Estimated by a model fitted to DFT

## YZn(100)/Co2AlSi2(11-20) stack
ML-estimated r²SCAN+rVV10 results
work of separation: 2.98 J/m²

## film of AgMg(110) on baddeleyite-type zirconia(−111)
ML-estimated r²SCAN+rVV10 results
remark: this method failed a lab check: a work of adhesion's change between two substrates
work of separation: 0.82 J/m²

## Fm-3m Ag(100) on I4/mmm NbPd3(001)
ML-estimated r²SCAN+rVV10 results
work of separation: 2.97 J/m²

## calcium bromide (010)/LaCuO2(11-20) stack
ML-estimated r²SCAN+rVV10 results
work of separation: 0.62 J/m²

## TcP3(100)/ZnO2H2(001) stack
ML-estimated r²SCAN+rVV10 results
work of separation: 1.25 J/m²

## niobium-tin(110)/aluminum phosphide (110) stack
ML-estimated r²SCAN+rVV10 results
remark: this method failed a lab check: work of separation
work of separation: 3.41 J/m²

## thallium chloride (100)/tantalum(V) nitride (110) stack
ML-estimated r²SCAN+rVV10 results
work of separation: 0.48 J/m²

## LaMg2(100)/titanium monosilicide (001) stack
ML-estimated r²SCAN+rVV10 results
work of separation: 2.27 J/m²